Estimates from a network trained on simulations for real and hypothetical materials.

Calculations on triclinic CuGe4Ni2O12 (P-1, #2) with ML-r2SCAN+U yield an estimated band gap of 0.3 eV.
Calculations on monoclinic AlLa2Zn2 (C2/c, #15) with ML-DFT-r2SCAN yield an estimated band gap of 0.0 eV.